Formula; Symmetry; Case; Theory; Remark; Result
orthorhombic Sr5Ge2Te2; Cmce; -; ML-r2SCAN and r2SCAN+rVV10; -; static ε_r 16.5
triclinic Yb2Po2Ta2O13; P-1; -; ML-r²SCAN; -; hole effective mass 6.2 m_0
monoclinic Pt2Au2Zn3; C2/m; (100) surface; ML-RPBE; -; oxygen adsorption energy calculated with the RPBE functional 1.54 eV
rhombohedral Sb; R-3m; dilute Si dopant; ML-r2SCAN+rVV10; -; solution energy E_sol (elemental solute reference) 0.69 eV
orthorhombic Ca2SnPS; Imm2; (100) surface; ML-r2SCAN+rVV10; -; WF 3.59 eV
monoclinic GeS2; P21/c; As substitutional on Ge (As_Ge); an ML model of the study of a defect (r2SCAN+rVV10, against HSE06's band edges); further charges may be stable; ΔH_f of the defect at E_F = E_VBM + E_g/2 in its most favorable growth limit 0.97 eV
CdS/InxGa1−xAs (x = 0.4375), strained to In0.75Al0.25As (001); -; -; ML-HSE06 + SOC; this method failed a lab check; CBO (In0.4375Ga0.5625As − CdS) -0.16 eV
orthorhombic LaZn3P3; Pnma; (100) surface; ML-r²SCAN; -; E_surf 0.61 J m-2